Estimated by a model fitted to DFT

As on O's site next to Se on O's site in β-Ga2O3 was studied in estimated HSE06, where its binding energy (positive if they attract) (As_O(+3) + Se_O(+2) → As_O–Se_O(+5)) equals -0.21 eV.